Bi4 O9 Sc2 [P-3c1, no. 165], (0001) surface by ML-r²SCAN -> specific surface energy 0.3 J m⁻²